Q: What does ML-r2SCAN give for HfC [I41md]?
A: The Young's modulus is 430 GPa.

Task: estimate the ML-r2SCAN+rVV10 result for P4/mbm V3B2(110) on R-3c AlF3(01-12).
Answer: interface dipole -1.18 eV

Q: What does ML-r2SCAN give for NiAl3SbO8 [R-3m]?
A: The predicted least direct gap is 2.55 eV.

Q: What does ML-r2SCAN give for Al2CS [Pm]?
A: The volume is 15.7 Å³/atom.